# Surrogate-model predictions for possibly hypothetical materials

Within ML-r2SCAN meta-GGA, Nb4Al4Si2C9 (space group I-4m2) is found to have an intrinsic resistivity at 300 K of 41 uOhm cm. Li6Ti4Nb2In9C3 (space group P-6m2) was studied in ML-r2SCAN meta-GGA, where its intrinsic resistivity at 300 K equals 30 uOhm cm.